Predictions of a model fitted to DFT for real and hypothetical materials (not calculations):

SrCoIO6 (C2) by ML-r2SCAN+U and HSE06 → piezoelectric voltage constant g_33 maximized over crystal orientation 34 mV m/N
Ag1 Ga1 S4 Si1 (I-4) by ML-r2SCAN+rVV10 and r2SCAN → piezoelectric voltage constant g_33 maximized over crystal orientation 56 mV m/N
PO2Cl (P212121) by ML-r2SCAN → piezoelectric voltage constant g_33 maximized over crystal orientation 48 mV m/N
Cd1 K4 Mg1 S8 Ti2 (P63mc) by ML-r2SCAN → piezoelectric voltage constant g_33 maximized over crystal orientation 90 mV m/N
PbZrO4 (I41md) by ML-r2SCAN → piezoelectric voltage constant g_33 maximized over crystal orientation 5 mV m/N
La5Sc11O24 (Pc) by ML-r2SCAN → piezoelectric voltage constant g_33 maximized over crystal orientation 14 mV m/N
Cu5 Mg1 Na1 Se4 Te4 Ti2 (P2) by ML-r2SCAN → piezoelectric voltage constant g_33 maximized over crystal orientation 37 mV m/N
Mg2 N4 Sr1 W1 (Pmn21) by ML-r2SCAN → piezoelectric voltage constant g_33 maximized over crystal orientation 77 mV m/N